Machine-learning estimates, not calculations

Sr3P2O8 (01-15) [R-3m]/scandium nitride (100) [Fm-3m]
functional: ML-predicted r²SCAN+rVV10
W_sep: 0.9 J/m²

TaRu (101) [P4/mmm]/beryllium oxide (11-20) [P63mc]
functional: ML-predicted r²SCAN+rVV10
remark: this method failed a lab check: work of separation
W_sep: 1.1 J/m²

Cmcm BaZnOS(110) on Pmmn CrSBr(001)
functional: ML-predicted r²SCAN+rVV10
W_sep: 0.3 J/m²

VTc (100) [Pm-3m]/zinc aluminum telluride (100) [I-4]
functional: ML-predicted r²SCAN+rVV10
remark: this method failed a lab check: work of separation
W_sep: 2 J/m²